# Values estimated by a neural network for known or invented materials (not calculations)

Fe3 Sc4 Ti1 in P4/mmm | ML-r²SCAN | plasma frequency: 3.24 eV
Ir16 Li8 Mg21 Sc3 Si24 in P-62m | ML-r²SCAN | plasma frequency: 2.86 eV
Fe3 Ni2 Pd2 Y4 in Pm | ML-r²SCAN | plasma frequency: 2.19 eV
Pt2 Sn3 Zn9 in Immm | ML-r²SCAN | plasma frequency: 5.19 eV
Mn3 Nb2 Sc1 in P4/mmm | ML-r²SCAN | plasma frequency: 3.89 eV
Al5 Cu1 Pd1 Sr1 in Imm2 | ML-r²SCAN | plasma frequency: 5.19 eV
Hf2ZnC in R3m | ML-r²SCAN | plasma frequency: 4.22 eV
In1 Ir6 Mg1 in P-6m2 | ML-r²SCAN | plasma frequency: 4.17 eV
Y3PSe2 in C2/m | ML-r2SCAN+rVV10 | plasma frequency: 4.28 eV
Al5 B8 La9 Mo9 Nb6 Sn6 in P-62m | ML-r²SCAN | plasma frequency: 1.72 eV
C6 Ta1 Ti5 in Cmmm | ML-r²SCAN | plasma frequency: 4.74 eV
Be6 Fe3 In9 Ni38 in P4/mmm | ML-r²SCAN | plasma frequency: 3.12 eV
Cu1 Sc4 Zr3 in R-3m | ML-r²SCAN | plasma frequency: 2.72 eV
Fe4 Ir3 Mn1 Y8 in P3 | ML-r²SCAN | plasma frequency: 1.57 eV
Sc3AgSi3 in C2/m | ML-r²SCAN | plasma frequency: 2.17 eV
PaTi2Te5 in P4/nmm | ML-r²SCAN | r2SCAN plasma frequency: 1.66 eV